Cs3ZrTeI5 in Cmmm, #65 by ML-r²SCAN+rVV10 => valence-band hole effective mass 1.0 m0